Estimated by a model fitted to DFT

Compound & Symmetry & System & Theory & E_bind for Fermi energy at mid-gap (energy released on pairing) [eV] \\
\hline
beta-gallium oxide & C2/m & vacancy-carbon pair (V(Ga)–C(O)) & ML-DFT-HSE06 & 6.86 \\